Estimates, from a fitted model

Columns: ML-estimated band gap [eV]; ML-estimated volume per atom [Å³]; ML-estimated enthalpy of formation [eV/atom]
Hg2C3N3 is 5.31 20.5 0.57
EuY$_{2}$Te$_{4}$ is 1.20 33.2 -1.70
sodium tetrachloroindate is 4.86 27.5 -1.59
Tl0.92K0.08AlS2 is 2.82 24.5 -1.04
N$_{2}$Ni$_{0.25}$O$_{6}$Zn$_{0.75}$ is 3.95 12.67 -0.57
lithium orthothiostannate is 3.16 19.91 -1.22
Al$_{1.75}$N$_{0.25}$O$_{3}$ is 5.39 10.54 -3.08
Ga$_{4}$Te$_{3}$ is 1.06 27.3 -0.40
Zn$_{2}$WSe$_{2}$S$_{2}$ is 1.61 22.0 -0.72
Rb$_{2}$AgPO$_{4}$ is 3.61 17.85 -2.05
Mn$_{3}$PSe$_{4}$Cl is 2.33 23.3 -0.71
Zn$_{0.9}$Ge$_{0.1}$P$_{0.1}$S$_{0.9}$ is 2.62 19.92 -0.89
Sr$_{5}$Ti$_{2}$N$_{6}$ [C2/c] is 2.09 17.68 -1.26
Bi$_{0.92}$Gd$_{0.08}$VO$_{4}$ [I4$_{1}$/amd] is 2.77 14.16 -2.06
GaIn$_{5}$Te$_{8}$ is 0.93 34.2 -0.45
Fe3ReSn3B3O14 is 1.88 11.60 -1.98